C3H14FTl2InN2O7 in P-1 by ML-r²SCAN+rVV10 → estimated hydrostatic deformation potential of the gap (dE_g/dlnV) -1.00 eV
RbPbBi in Pnma by ML-DFT (r2SCAN) → estimated hydrostatic deformation potential of the gap (dE_g/dlnV) 1.15 eV
FeCoO3 in Pnma by ML-r²SCAN+U → estimated hydrostatic deformation potential of the gap (dE_g/dlnV) -0.04 eV
SiH3AgN2Te in Pbca by ML-r²SCAN+rVV10 → estimated hydrostatic deformation potential of the gap (dE_g/dlnV) -0.07 eV